Surrogate-model predictions

Q: What does surrogate HSE06 give for a complex of Br substituting for Si and an extra, interstitial H atom in diamond cubic Si (Fd-3m) (remark: shallow levels aren't counted)?
A: The +2/+1 level relative to the VBM is 0.64 eV.

Q: What does ML-estimated HSE06 give for C atom at an interstitial site carrying total charge 0 in α-Al2O3?
A: The diffusion barrier is 2.8 eV.

Task: estimate the ML-HSE06 result for an interstitial H atom in the first coordination shell of Re at a site normally held by Si in 4H-SiC (P63mc).
Answer: binding energy (positive if they attract) (Re_Si(+1) + H_i(-1) → Re_Si–H_i(0)) 1.6 eV

Q: What does ML-predicted HSE06 give for substitutional B on the Zr site and the Y-on-Zr substitution on neighbouring sites in monoclinic ZrO2?
A: The binding energy for E_F pinned at the conduction band's bottom is 0.08 eV.